# Learned estimates of DFT results (not calculations)

The S vacancy in SrScBi$_5$Te$_7$PbS$_3$ [No. 2] (under the most favorable growth conditions for the defect) was studied in ML-r2SCAN+rVV10 with HSE06 band edges (remark: further charges may be stable), where its formation energy with the Fermi level at midgap equals 1.21 eV. Tb replacing Sr in Sr$_5$Sb$_2$O$_2$ [No. 46] was studied in an ML model of the study of a defect (r2SCAN+rVV10, against HSE06's band edges, with one trapped carrier's self-interaction removed) (remark: further charges may be stable), where its energy of formation of the defect with the Fermi energy at the gap centre, in the growth limit that favours it equals 0.32 eV. Within ML-r2SCAN with HSE06 band edges, P vacancy in B3AsP2 [Cc] (in the growth that favours it most) (remark: further charges may be stable) is found to have a formation energy with the Fermi level at midgap of 4.37 eV. Within an ML model of the study of a defect (r2SCAN, against HSE06's band edges), O on the Ti site in Ti$_3$Sr$_2$GeI$_4$O$_{20}$ [No. 82] (remark: further charges may be stable) is found to have an energy of formation of the defect with the Fermi energy at the gap centre, in the growth limit that favours it of 4.05 eV.